Estimates, from a fitted model

# ML-estimated band gap [eV]; ML-estimated bulk modulus [GPa]
K1.8Rb0.2P2S6: 2.8 13.9
CdGaSbSe: 1.0 55
LaPrAl4Cr4O15: 3.3 212
RbP2S6Bi: 2.3 22.3
Cu6NS5Cl (F-43m, #216): 1.7 74
Ho(InTe2)3: 0.77 28.4
Na2CdSn2Se6: 2.1 20.6
Cs2Cd0.2Hg5.8S7: 1.6 36.8
Tb4Ir(SeO)4: 1.0 101
AsPGe: 1.2 38.7
MnP2: 0.38 137
Cs3.88Rb0.12PbBr6: 3.9 10.4
Ga2LaNaS5: 3.1 44.2
GeLi2Mg: 0.9 42.7
FeGa0.65Al2.35: 0.32 110
HoMnGa2AgTe6: 0.8 35.3